Crystal  Space group  Method  Hole polaron mass [m_e]
P2 Pb1 S6  R3  ML-r2SCAN+rVV10 and r2SCAN  2.16